Task: estimate the ML-PBEsol result for Hf2Nb4AgMo (P42/mmc, tetragonal).
Answer: electron-phonon resistivity at 300 K 59 μΩ cm

Q: What does ML-r2SCAN with HSE06 band edges give for a vacancy on the As sublattice (VAs) in Hg3Zn7Si10As20 (C2, monoclinic) (in the growth that favours it most) (remark: further charges may be stable)?
A: The energy of defect formation with the Fermi level at the gap centre is 1.8 eV.

Task: estimate the ML-r2SCAN+rVV10 with HSE06 band edges result for P-3m1 PtSe2(0001) on P63mc BeO(10-10) (remark: this method failed a lab check).
Answer: electron barrier height 5.6 eV

Q: What does ML-HSE06 give for BaGe3SiO9 (P-6c2) (remark: without LO-TO splitting)?
A: The maximum zone-center phonon frequency (no LO-TO splitting) is 1010 cm⁻¹.

Q: What does ML-r2SCAN+rVV10 with HSE06 band edges give for TiC(100)/1L ZrNCl (remark: this method failed a lab check)?
A: The electron barrier height is 0.2 eV.

Task: estimate the ML-r2SCAN result for a-Si–Y–O–N (26.8 at.% Si, 11.5 at.% Y, 43.9 at.% O and 17.9 at.% N) (remark: a learned potential made the glass).
Answer: estimated band gap Eg including band-tail states 3.7 eV

Task: estimate the ML-HSE06 result for Sr3YAsSe3 (I-43m, cubic).
Answer: estimated bandgap 1.8 eV

Task: estimate the ML-r2SCAN result for a crystalline Ni3Al electrode on a-HfO2, with 4.5 O/nm² at the interface (remark: a learned potential made the glass).
Answer: work of separation W_sep without relaxation 3.2 J/m²

Q: What does ML-r2SCAN+rVV10 give for a NiTe18Ir3Pd2(11-20) slab (R-3, rhombohedral)?
A: The work function Φ is 4.8 eV.

Q: What does ML-HSE06+D3 give for MgGe3Te4 (I-42m, tetragonal)?
A: The estimated bandgap is 0.9 eV.

Q: What does ML-r2SCAN+rVV10 with HSE06 band edges give for the LaSb5O12(10-14)/CdBr2(0001) heterojunction?
A: The band offset VBM(LaSb5O12) − VBM(CdBr2) is 0.5 eV.

Q: What does ML-r2SCAN+rVV10 give for C10H8BrN (P21/c, monoclinic)?
A: The formation energy from the elements is 0.0 eV per atom.

Q: What does ML-r2SCAN+rVV10 give for a-GeAsTeS (atomic ratio Ge:As:Te:S = 7:36:43:14) (remark: a learned potential made the glass)?
A: The formation energy is 0.1 eV per atom.

Q: What does ML-r2SCAN+rVV10 with HSE06 band edges give for monolayer HfS2 on IrO2(110) (remark: this method failed a lab check)?
A: The electron barrier height is 1.0 eV.

Task: estimate the ML-r2SCAN+rVV10 with HSE06 band edges result for Cu(111) on SnO2(100) (rutile structure).
Answer: electron barrier height -0.3 eV

Task: estimate the ML-r2SCAN result for a-AgSbTeS (atomic ratio Ag:Sb:Te:S = 13:27:31:29) (remark: a learned potential made the glass).
Answer: DC dielectric constant 32